Estimates from a network trained on simulations:

LuCu (Cmcm), vacancy-mediated Cu self-diffusion, path: the easiest / ML-r2SCAN on a learned potential's paths / barrier height for migration 0.68 eV
RuIn3 (P42/mnm), substitutional vanadium on the In site / ML-r2SCAN with HSE06 band edges (remark: further charges may be stable) / (+1/0) charge transition level above the VBM 0.22 eV
Ta(110)/LaInO3(100) stack / ML-r2SCAN+rVV10 with HSE06 band edges / φBn 0.65 eV
In(101)/ML Bi2Te3 / ML-r2SCAN+rVV10 with HSE06 band edges (remark: this method failed a lab check) / φBn -0.78 eV
NaI(100) on a Si(110) substrate / ML-r2SCAN+rVV10 with HSE06 band edges / valence band offset Ev(NaI) − Ev(Si) -1.89 eV
CaGa2AlON3 (P63mc), Ga interstitial (Ga_{i}), defect formation energy minimized over growth conditions / ML-r2SCAN with HSE06 band edges (remark: further charges may be stable) / formation energy (EF = Eg/2) 4.77 eV
ErS on ZnS(001) / ML-r2SCAN with HSE06 band edges (remark: this method failed a lab check; 4f levels left out) / φBn 0.94 eV
ZrZn2/In2AsP(110) / ML-r2SCAN with HSE06 band edges (remark: this method failed a lab check) / φBn -0.17 eV
β-Al1.25In0.5Ga0.25O3/β-Al0.75In0.25GaO3, (001) orientation, at the in-plane lattice constant of β-AlGaO3 / an ML model of a dielectric-dependent hybrid + spin-orbit coupling (remark: this method failed a lab check) / valence band offset Ev(β-Al1.25In0.5Ga0.25O3) − Ev(β-Al0.75In0.25GaO3) -0.03 eV
BaSnO3 (Pm-3m), substitutional Dy on the Ba site (Dy_{Ba}) / ML-HSE06 (remark: further charges may be stable; 4f levels left out) / (+1/0) charge transition level above the VBM 2.55 eV
NbF5 (Pnma), (114) surface / ML-r2SCAN / surface energy per unit area 0.10 J/m²
AuPb2/Si(001), with Ir segregated at the interface / ML-r2SCAN / interface energy per unit area 0.56 J/m²
Pd2ZnSnSe4 (I-42m) / ML-r2SCAN (remark: without LO-TO splitting) / maximum zone-center phonon frequency (no LO-TO splitting) 220 1/cm
amorphous Si88B12 oxide / ML-r2SCAN+rVV10 (remark: a learned potential made the glass) / modulus of elasticity 58 GPa
BeAlSbSe (R3m), temperature: 300 / ML-r2SCAN+rVV10 / mean κ_lat at 300 K with no phonon–isotope scattering (r2SCAN phonon BTE) 31.8 W/m-K
YScO3 (Pnma), Ni on Y's site / ML-r2SCAN with HSE06 band edges (remark: further charges may be stable) / (0/−1) charge transition level above the VBM 1.39 eV
PdPtZn4 (C2/m) / ML-r2SCAN, quasi-harmonic to first order / r²SCAN orientation-averaged coefficient of linear thermal expansion at 300 K 15.4 10⁻⁶/K
Bi2Rh4O9 (P321) / ML-HSE06 / estimated bandgap 2.15 eV
SbAsO4 (P21/m), substitutional C on the Sb site (C_{Sb}), defect formation energy minimized over growth conditions / ML-r2SCAN+rVV10 with HSE06 band edges (remark: further charges may be stable) / formation energy (EF = Eg/2) 2.81 eV
Sc3Sn3GeSbPd20 (P4/mmm), (113) surface / ML-r2SCAN / work function 4.57 eV
BeMoO4 (I-4) / ML-r2SCAN+U / effective mass of holes 5.4 m_e
Cu3Ni2Ag3Pt24 (P4/mmm) / ML-r2SCAN / plasma frequency 4.86 eV
Li3MgZnO2F3 (P2/m) / ML-r2SCAN / estimated bandgap 3.84 eV
SeO3 (P21/c), (11-1) surface / ML-r2SCAN+U / ionisation energy 9.43 eV
YPb3/ZnO(000-1) / ML-r2SCAN / interface energy per unit area -2.16 J/m²
BaAl2O4 (Pnma), substitutional Ti on the Al site (Ti_{Al}) / ML-HSE06 (remark: further charges may be stable) / (0/−1) charge transition level above the VBM 5.11 eV
MgHfTeO6 (P-31c) / ML-r2SCAN / estimated bandgap 3.54 eV
Zn2V2O7(110) surface (C2/m), from the bulk band edges / ML-r2SCAN / ionisation energy 7.64 eV
Bi2ZnCdO6 (R3) / ML-r2SCAN+U / formation energy from the elements -1.22 eV/atom
Zr5Si3O(30-34) surface (P63/mcm) / ML-PBEsol / surface energy per unit area 2.05 J/m²
bcc Ti, dilute Ni dopant / ML-r2SCAN / E_sol relative to the pure solute element -0.16 eV
YNi3Ge2 (C2/m), (132) surface / ML-r2SCAN / work function 4.19 eV